Values estimated by a neural network for known or invented materials

Calculations on Ag3AsSe3(11-20) on a KPrS2(10-14) substrate, lattice match 2 with ML-r2SCAN+rVV10 (remark: this method failed a lab check) yield a work of separation of 0.61 J/m².

With ML-r2SCAN+rVV10, we obtain for Pm-3m Ti3AlN(111) on I41/amd TiO2(112) (remark: this method failed a lab check) a work of separation of 2.88 J/m².

Calculations on Mg(10-10) on a HoTe(100) substrate with ML-r2SCAN+rVV10 (remark: this method failed a lab check) yield a work of separation of 0.89 J/m².

With ML-r2SCAN+rVV10, we obtain for Mg2SiO4(101) on a MgAl2O4(111) substrate (remark: this method failed a lab check) a work of separation of 3.62 J/m².

Calculations on Ta(110) on a Cu2MgSiSe4(010) substrate with ML-r2SCAN+rVV10 (remark: this method failed a lab check) yield a work of separation of 2.35 J/m².

With ML-r2SCAN+rVV10, we obtain for Sr2Nb2O7(010) on a Co2MnGe(110) substrate (remark: this method failed a lab check) a work of separation of 1.05 J/m².

Calculations on Fm-3m GeTe(110) on F-43m AlSb(100) with ML-r2SCAN+rVV10 (remark: this method failed a lab check) yield a work of separation of 0.89 J/m².

Calculations on BaPd(010) on a WSe2(0001) substrate, lattice match 2 with ML-r2SCAN+rVV10 (remark: this method failed a lab check) yield a work of separation of 0.63 J/m².

Calculations on LaCuO2(01-12) on a Cu(100) substrate, lattice match 3 with ML-r2SCAN+rVV10 (remark: this method failed a lab check) yield a work of separation of 1.29 J/m².

Calculations on Pd3Sn(100) on a K2PtCl4(111) substrate with ML-r2SCAN+rVV10 (remark: this method failed a lab check) yield a work of separation of 0.83 J/m².

Calculations on TiAl3(001) on an AlGaAs2(100) [zincblende (110)] substrate with ML-r2SCAN+rVV10 (remark: this method failed a lab check) yield a work of separation of 1.93 J/m².

Calculations on Hf5Si3(10-10) on an In2O3(110) substrate with ML-r2SCAN+rVV10 (remark: this method failed a lab check) yield a work of separation of 4.07 J/m².